The following values are all machine-learning estimates of the named functional's results, rather than calculations or measurements. Some random noise has been added.

For the work of separation (relaxed, with the impurity staying on whichever surface gives the lower energy) of TiN(001) on PtSi(011) with 10.3 atoms/nm² of S between them (remark: this method has passed no lab check, and failed one on pairs that react), ML-predicted r2SCAN+rVV10 yields 1.7 J/m2.
In this work, the interface segregation energy (referenced to the dopant inside the semiconductor, negative if the best interface site attracts it) for a single Mn interstitial at the junction of Zn and Ge(001) (remark: an idealized interface) at the ML-predicted r²SCAN level is about -1.9 eV.
The ML-predicted r²SCAN value of the relaxed work of adhesion for the Al(001)/MgO(001) stack with 5.1 atoms of N per square nanometre between the layers (remark: not checked against measurements) is 0.7 J/m2.
As for Cr(110) bonded to Y2SiO5(001) with 3.5e14 atoms/cm² of Zr in between (remark: this method failed a lab check: a work of adhesion's change between two substrates), the interfacial work of separation (both surfaces relaxed, impurity retained by the one that binds it more strongly) with ML-predicted r2SCAN+rVV10 comes out at 2.04 J/m2.
With ML-predicted HSE06, the binding energy (> 0 is attractive) for neutral pair from neutral constituents for the Mo_i–F_i complex in AlAs is about 1.9 eV.
The ML-predicted HSE06 functional places the E_bind (neutral defects, positive means attraction) for a Ga–Y defect pair (GaSi–YGe) in zinc-blende Si0.5Ge0.5 (long-range-ordered alloy) at about 0.9 eV.
[ML-predicted HSE06] The association energy for neutral pair from neutral constituents (positive if bound) for Ge on Cu's site next to Te on O's site in Cu2O (Pn-3m) is -0.28 eV.
